Estimates, from a fitted model

ML-estimated thermal conductivity [W/(m K)]:
Sr2CaSb2, 1.67
rhombohedral K4PbF6 (space group No. 167), 1.02
Gd0.01Yb0.99VO4, 4.29
Ta0.94Mo0.06C0.87, 31.4
RbErTe2, 1.59
Cd0.87Zn0.13O, 4.16
BeSeO4·H2O, 3.06
K3AsN3O9F3, 0.96